Output of a DFT surrogate for materials that may not exist (not simulated directly).

Task: estimate the ML-HSE06 + spin-orbit coupling result for an InP0.8125As0.1875/In0.5625Al0.4375As0.9375P0.0625 heterostructure, coherently strained to (001)-oriented InP (remark: this method failed a lab check).
Answer: CBO (second layer − the first layer) 0.25 eV